Output of a DFT surrogate for possibly hypothetical materials (not calculations).

1. K0.5Ag0.5NbO3/Ca0.5Pb0.5Hf0.5Ge0.5O3 on SrTiO3(001): an ML model of a dielectric-dependent hybrid + spin-orbit coupling (remark: this method failed a lab check) E<sub>v</sub>(K<sub>0.5</sub>Ag<sub>0.5</sub>NbO<sub>3</sub>) - E<sub>v</sub>(Ca<sub>0.5</sub>Pb<sub>0.5</sub>Hf<sub>0.5</sub>Ge<sub>0.5</sub>O<sub>3</sub>) -0.65 eV
2. PbZrO<sub>3</sub>/LaAl<sub>0.5</sub>Y<sub>0.5</sub>O<sub>3</sub> heterojunction, pseudomorphic on SrTiO<sub>3</sub>(001): an ML model of a dielectric-dependent hybrid + spin-orbit coupling (remark: this method failed a lab check) E<sub>v</sub>(PbZrO<sub>3</sub>) - E<sub>v</sub>(LaAl<sub>0.5</sub>Y<sub>0.5</sub>O<sub>3</sub>) 0.99 eV
3. BaHf<sub>0.75</sub>Ti<sub>0.25</sub>O<sub>3</sub>/AgNbO<sub>3</sub> heterojunction, pseudomorphic on PbSnO<sub>3</sub>(001): an ML model of a dielectric-dependent hybrid + spin-orbit coupling (remark: this method failed a lab check) E<sub>v</sub>(BaHf<sub>0.75</sub>Ti<sub>0.25</sub>O<sub>3</sub>) - E<sub>v</sub>(AgNbO<sub>3</sub>) -0.98 eV
4. Sr0.5Pb0.5TiO3/Sr0.5Pb0.5HfO3 on BiInO3(001): an ML model of a dielectric-dependent hybrid + spin-orbit coupling (remark: this method failed a lab check) E<sub>v</sub>(Sr<sub>0.5</sub>Pb<sub>0.5</sub>TiO<sub>3</sub>) - E<sub>v</sub>(Sr<sub>0.5</sub>Pb<sub>0.5</sub>HfO<sub>3</sub>) 0.12 eV
5. SrGeO<sub>3</sub>/NaSbO<sub>3</sub> heterojunction, pseudomorphic on Na<sub>0.5</sub>Ag<sub>0.5</sub>SbO<sub>3</sub>(001): an ML model of a dielectric-dependent hybrid + spin-orbit coupling (remark: this method failed a lab check) E<sub>v</sub>(SrGeO<sub>3</sub>) - E<sub>v</sub>(NaSbO<sub>3</sub>) 0.94 eV
6. β-Al<sub>1.25</sub>In<sub>0.25</sub>Ga<sub>0.5</sub>O<sub>3</sub>/β-Al<sub>0.75</sub>Ga<sub>1.25</sub>O<sub>3</sub> heterojunction, pseudomorphic on β-Al<sub>0.25</sub>Ga<sub>1.75</sub>O<sub>3</sub>(010): an ML model of a dielectric-dependent hybrid + spin-orbit coupling (remark: this method failed a lab check) E<sub>v</sub>(β-Al<sub>1.25</sub>In<sub>0.25</sub>Ga<sub>0.5</sub>O<sub>3</sub>) - E<sub>v</sub>(β-Al<sub>0.75</sub>Ga<sub>1.25</sub>O<sub>3</sub>) -0.17 eV
7. AgNbO<sub>3</sub>/Ba<sub>0.5</sub>Pb<sub>0.5</sub>TiO<sub>3</sub> heterojunction, pseudomorphic on Sr<sub>0.5</sub>Pb<sub>0.5</sub>SnO<sub>3</sub>(001): an ML model of a dielectric-dependent hybrid + spin-orbit coupling (remark: this method failed a lab check) E<sub>v</sub>(AgNbO<sub>3</sub>) - E<sub>v</sub>(Ba<sub>0.5</sub>Pb<sub>0.5</sub>TiO<sub>3</sub>) 0.01 eV
8. PbGeO<sub>3</sub>/CaZrO<sub>3</sub> heterojunction, pseudomorphic on K<sub>0.5</sub>Na<sub>0.5</sub>NbO<sub>3</sub>(001): an ML model of a dielectric-dependent hybrid + spin-orbit coupling (remark: this method failed a lab check) E<sub>v</sub>(PbGeO<sub>3</sub>) - E<sub>v</sub>(CaZrO<sub>3</sub>) 1.08 eV